{"formula": "MgAsBS4", "sg": "P21", "case": "(102) surface", "xc": "ML-r2SCAN+rVV10", "estimated forbidden gap width at the crystal surface [eV]": 1.91}
{"formula": "IrHgIn3", "sg": "Pm-3m", "xc": "ML-DFT-r2SCAN", "elastic modulus c12 [GPa]": 55}